Formula  Symmetry  Theory  Heat of formation with spin-orbit effects included [eV per atom]
Ga₆VAl₅  #71  ML-r²SCAN  -0.04
Cr₂SmAgO₈  #119  ML-r²SCAN  -2.12